Estimates from a network trained on simulations for real and hypothetical materials (not calculations)

Formula, Symmetry, System, Theory, Remark, Result
monoclinic NbSbO5, #15, at 300 K, ML-r2SCAN, -, κL (isotopically pure) 7.4 W m-1 K-1
ScIr3Al2, P4/mmm, (102) surface, ML-r2SCAN, -, surface energy 2.30 J m⁻²
largely disordered ZrZn on amorphous HfO2, -, -, ML-r2SCAN, a learned potential made the glass; this method failed a lab check, "Φm,eff 3.61 eV"
cubic PdGe2, #225, -, ML-LDA, -, shear elastic modulus 14.5 GPa
hexagonal AlZr4N2, #194, -, ML-r2SCAN, -, B0 157 GPa
P in hcp Co at 450 K, -, -, ML-r2SCAN, -, grain boundary segregation free energy -0.83 eV
NaTaO3/SrHfxSn1−xO3 (x = 0.25) heterostructure on a (001) SrTiO3 substrate, -, -, an ML model of a dielectric-dependent hybrid + SOC, this method failed a lab check, ΔEv (NaTaO3 relative to SrHf0.25Sn0.75O3) 0.31 eV
monoclinic LiCl2, #12, -, ML-HSE06, -, high-frequency dielectric constant 3.22
ZnSe/Zn0.75Cd0.25S0.625Se0.375 heterostructure on a (001) Zn0.6875Cd0.3125Se substrate, -, -, ML-HSE06 + SOC, this method failed a lab check, ΔEc (Zn0.75Cd0.25S0.625Se0.375 relative to ZnSe) -0.15 eV
orthorhombic SnLa6O12 (001) surface, #25, -, ML-r2SCAN, -, E_vac − EF 5.26 eV
monoclinic vanadia, #11, -, ML-r2SCAN+rVV10, -, εs 32.2
orthorhombic Ti2Ba3O7, #42, Nb substituting for Ti (NbTi), ML-DD-RSH-CAM, further charges may be stable, transition level ε(+/0) measured from the VBM 4.17 eV